Approximate values from a learned model for real and hypothetical materials (not first-principles results):

With ML-r²SCAN+rVV10, we obtain for Y2SiO5 (−111) with a Cu (111) overlayer (remark: this method failed a lab check) a work of interfacial separation per unit area of 0.99 J/m2.
With ML-r²SCAN+rVV10, we obtain for Re(0001) on BaO-ended BaZrO3(001) (cubic perovskite structure) (remark: this method failed a lab check) a work of interfacial separation per unit area of 0.86 J/m2.
Calculations on Mo2C (111) with a Rh (001) overlayer with ML-r²SCAN+rVV10 (remark: this method failed a lab check) yield a work of interfacial separation per unit area of 4.59 J/m2.
With ML-r²SCAN+rVV10, we obtain for Sc-terminated ScB2 (11−21) with an AgMg (110) overlayer (remark: this method failed a lab check) a work of interfacial separation per unit area of 1.68 J/m2.
With ML-r²SCAN+rVV10, we obtain for B-terminated YB2 (0001) with a Ca (001) overlayer (remark: this method failed a lab check) a work of interfacial separation per unit area of 3.61 J/m2.
With ML-r²SCAN+rVV10, we obtain for Cu(111) on NaTaO3(001) (orthorhombic perovskite structure) (remark: this method failed a lab check) a work of interfacial separation per unit area of 0.80 J/m2.
With ML-r²SCAN+rVV10, we obtain for CuZn(110) on MoO3(100) (molybdite structure) (remark: this method failed a lab check) a work of interfacial separation per unit area of 0.82 J/m2.
Calculations on Sc2Si2O7 (111) with a Ni (111) overlayer with ML-r²SCAN+rVV10 (remark: this method failed a lab check) yield a work of interfacial separation per unit area of 1.10 J/m2.
Calculations on TiN(001) on MgB2(10−11) (aluminium diboride structure) with ML-r²SCAN+rVV10 (remark: this method failed a lab check) yield a work of interfacial separation per unit area of 1.66 J/m2.
With ML-r²SCAN+rVV10, we obtain for ZrN (001) with an Al (111) overlayer (remark: this method failed a lab check) a work of interfacial separation per unit area of 1.79 J/m2.
Calculations on AlN (10−10) with a W (110) overlayer with ML-r²SCAN+rVV10 (remark: this method failed a lab check) yield a work of interfacial separation per unit area of 3.06 J/m2.
Calculations on CuZn(110) on LaOBr(001) (matlockite structure) with ML-r²SCAN+rVV10 (remark: this method failed a lab check) yield a work of interfacial separation per unit area of 0.27 J/m2.